Machine-learning estimates, not calculations

1. Al2O3 (R-3c), N migration by the interstitial mechanism, corundum, charge -1: estimated r2SCAN migration barrier 1.86 eV
2. SiC (P63mc), interstitial Ni atoms in the +2 charge state, 4H: surrogate HSE06 migration enthalpy 2.32 eV
3. rhombohedral LiTaO3, As_O–V_O complex carrying total charge -1: ML-r2SCAN migration energy 3.51 eV
4. GaAs (F-43m), S migration by the interstitial mechanism, zinc-blende, charge +2: surrogate HSE06 diffusion barrier 1.42 eV
5. Ge (Fd-3m), Ga(Ge) diffusing via V(Ge) with charge +1, diamond-cubic: surrogate r2SCAN long-range migration barrier 1 eV
6. MgO (Fm-3m), Sr hopping via vacancies, rock-salt, on Mg's site, paired with a vacancy of Mg, charge -2: ML-estimated r2SCAN diffusion barrier 2.45 eV
7. wurtzite ZnO (No. 186), interstitial vanadium diffusion, singly positive: surrogate HSE06 hybrid DFT migration barrier 1.05 eV
8. Si (Fd-3m), C interstitial in the +2 charge state, diamond-cubic: surrogate HSE06 migration barrier 0.86 eV
9. polar orthorhombic HfO2, Cr on interstitial sites with charge +6: ML-r2SCAN rate-limiting migration barrier 2.3 eV
10. LaAlO3, mobile interstitial Cr in charge state +4, rhombohedral: estimated r2SCAN migration enthalpy 2.17 eV
11. monoclinic ZrO2 (No. 14), interstitial vanadium diffusion, doubly positive: estimated HSE06 hybrid DFT migration barrier 2.76 eV
12. rock-salt TiN, N-site Zr with an adjacent N vacancy: ML-estimated r2SCAN migration barrier 3.76 eV
13. zinc-blende GaSb, Zr_Ga-V_Ga pair with charge +2: ML-predicted r2SCAN migration barrier 1.85 eV
14. anatase TiO2, Ge on interstitial sites in the +2 charge state: estimated r2SCAN activation energy for migration 1.11 eV
15. In2O3, C on O moving with a neighbouring V_O in the 0 charge state, bixbyite: estimated r2SCAN migration barrier 1.93 eV
16. Nb, He on interstitial sites, bcc: ML-estimated r2SCAN migration barrier 0.12 eV
17. Ga2O3, Cd substituting Ga and migrating via a Ga vacancy with charge -4, β-phase: surrogate r2SCAN migration energy 2.06 eV
18. hafnon, HfSiO4, Ar on interstitial sites [-2]: ML-estimated r2SCAN migration energy 0.57 eV
19. SnO2, As in interstitial configuration in charge state +1, rutile: ML-predicted r2SCAN long-range migration barrier 0.76 eV
20. CoSi2 (Fm-3m), Ca_Co-V_Co pair, fluorite-type: ML-estimated r2SCAN migration energy 2.72 eV
21. Y2O3 (Ia-3), Cl migration by the interstitial mechanism, bixbyite, charge +1: ML-estimated r2SCAN rate-limiting migration barrier 1.58 eV
22. BN (P63/mmc), Br migration by the interstitial mechanism, hexagonal, charge +3: estimated HSE06 activation energy for migration 0.7 eV
23. cuprite Cu2O, Ge in interstitial configuration in charge state +4: surrogate r2SCAN migration barrier 0.83 eV
24. ZnTe (F-43m), C hopping via vacancies, zinc-blende, on Te's site, paired with a vacancy of Te, charge -2: surrogate HSE06 activation energy for migration 2.19 eV
25. La2O3 (P-3m1), interstitial Mg diffusion, hexagonal, charge 0: surrogate HSE06 activation energy for migration 0.97 eV
26. InP, N on interstitial sites in charge state -1, zinc-blende: estimated r2SCAN migration energy 1.56 eV
27. BAs, Br_int in charge state +1, zinc-blende: ML-estimated r2SCAN activation energy for migration 1.6 eV
28. GeO2 (P42/mnm), migration of interstitial N, rutile, charge 0: surrogate r2SCAN long-range migration barrier 1.25 eV
29. YOF (R-3m), vacancy-assisted Be on Y sites (with V_Y) carrying total charge -4, rhombohedral: estimated r2SCAN migration barrier 2.44 eV
30. orthorhombic Si2N2O, Te on N moving with a neighbouring V_N [-2]: ML-estimated HSE06 migration barrier 4.95 eV
31. zinc-blende CdTe, vacancy-mediated Ta_Cd (V_Cd partner) [-2]: ML-estimated r2SCAN migration energy 1.46 eV
32. ZnSe, interstitial Ni atom carrying total charge +2, zinc-blende: ML-estimated r2SCAN hopping barrier for long-range diffusion 0.51 eV